Predictions of a model fitted to DFT for possibly hypothetical materials

At the ML-r2SCAN shifted to the HSE06 gap level, Ba1 La1 O13 Si3 Y3 (No. 173) shows a refractive index at a wavelength of 589 nm of 1.82.
At the ML-r2SCAN+U shifted to the HSE06 gap level, O12 Sn3 Sr4 V1 (No. 69) shows a refractive index at a wavelength of 589 nm of 2.03.